# A fitted model's guesses (not simulated directly)

Calculations on crystalline RuC on amorphous HfSiO4 with ML-r2SCAN (remark: a learned potential made the glass; this method failed a lab check) yield a Φm,eff of 4.63 eV.

Calculations on the a-SiO2/a-HfO2 heterostructure with a ternary oxide interlayer of 75 cation% Ti and 25 cation% Tb with ML-r2SCAN (remark: a learned potential made the glass; this method failed a lab check; the HfO2 is largely crystalline) yield a change in threshold voltage of -0.130 V.